Approximate values from a learned model for real and hypothetical materials (not first-principles results).

[ML-r²SCAN + spin-orbit coupling] BaMgTeO5 in Pcca: conduction spin splitting coefficient α = 0.0000 eV Å
[ML-r²SCAN+rVV10 and r²SCAN] Bi2Zn2Ba in P-3m1, #164: electron polaron binding = 5 meV
[ML-r²SCAN] AlGaCu2Se4 in I-4, #82, (101) surface plane, from the bulk band edges: electron affinity = 4.20 eV
[ML-r²SCAN] Ru3LaSi in I4mm, #107: permittivity at 633 nm (ε2) = 27.1
[ML-r²SCAN] Nb7Ga5Co14CuMo7 in Pm: interband ε2 (1.5 eV) = 35.0
[ML-r²SCAN] AcBPt2Ga4 in R-3m: daylight through a 10 nm film = 28.8 %
[ML-r²SCAN] Rh5Ti8Y2C4 in P-31m, #162: highest plasma frequency = 2.88 eV
[ML-r²SCAN] Ca3BaF8 in Pm-3m, #221: Poisson ratio = 0.314
[ML-r²SCAN] TbMo4Ti5 in P4/m, #83: states at Fermi level = 1.18 per eV per atom
[ML-r²SCAN] CaCo6AsPd4 in C2/m, #12: Poisson ratio = 0.344
[ML-r²SCAN] Ni2MnCr in Pm-3n, #223: states at the Fermi level = 0.594 per eV per atom
[ML-r²SCAN] MgTa2Ni9 in I4/mmm: reflectance (633 nm) = 61.1 %